The room-temperature ML-estimated modulus of elasticity of NF$_9$C$_3$ is 8.5 GPa.
% Hf$_8$C$_7$: ML-estimated elastic modulus E = 466 GPa